MgCuMn4O10 [Amm2], at 300 K
functional: ML-r2SCAN+U
lattice contribution to thermal conductivity in the isotopically pure limit: 21.5 W m-1 K-1